Estimates, from a fitted model

Columns: ML-estimated mean atomic volume [Å^3]; ML-estimated melting temperature T_m [kelvin]; ML-estimated formation enthalpy [eV/atom]; ML-estimated Debye characteristic temperature [kelvins]; ML-estimated shear modulus [gigapascals]
tetragonal Mn$_{3}$PtO$_{5}$ (P4/nmm) 11.4, 1694, -1.64, 400, 53
Ga$_{2}$SnSe$_{4}$ 26, 1050, -0.63, 210, 18.2
SrCa$_{2}$MoN$_{4}$ 16.6, 1773, -1.08, 390, 39.9
Li$_{5}$HfAs$_{3}$ 17.3, 1495, -0.87, 330, 34.6
BiH6Ta3O2I2N 16.0, 907, -0.76, 190, 18.2
Sc$_{2}$MoO$_{5}$ 11.5, 2165, -3.20, 590, 80
Rb$_{2}$Mo$_{3}$As$_{4}$O$_{20}$ 14.7, 1046, -1.77, 340, 30.2
NaO4VZn 13.4, 1135, -2.24, 400, 28.7
SrBa$_{2}$FeNb$_{2}$O$_{9}$ 13.6, 1842, -3.00, 430, 67
ZnGeO3 10.1, 1595, -1.94, 490, 64
YbBi 31, 1545, -0.92, 140, 21.1
LaB$_{4}$O$_{6}$(OH)$_{3}$ 9.8, 938, -2.47, 450, 30.7
Mn$_{2}$Tl 17.4, 1150, 0.12, 230, 33.6
NaFeAgTaO4F 12.6, 1338, -2.18, 330, 40.9
Li2Ca2Ge2O7 12.4, 1475, -2.58, 480, 39.7
DyGaTeO$_{2}$ 18.1, 1678, -2.44, 270, 34.4
CrRhPO$_{6}$ 10.4, 1477, -1.90, 560, 76
H$_{3}$KTeO$_{5}$ 11.6, 791, -1.32, 340, 21.5
V2CoCu3Cl2O8 13.7, 1146, -1.56, 340, 28.3
Ba$_{3}$Tm$_{2}$Si$_{3}$Te$_{2}$Se$_{3}$ 29, 1688, -1.47, 220, 27.3
NaSi$_{2}$BO$_{6}$ 11.0, 1396, -2.94, 660, 56
NiGeH$_{24}$Si$_{6}$Se$_{12}$N$_{6}$ 15.4, 599, -0.37, 220, 8.3
Ba$_{3}$Al$_{2}$P$_{4}$ 28, 1704, -1.16, 280, 27.5
OsY4MnSr3O13 13.6, 1946, -3.13, 430, 64